Surrogate-model predictions

germania (P3_121), interstitial C (C_i) diffusion, α-quartz, 4+ charge state | surrogate DFT-r2SCAN | migration barrier: 1.42 eV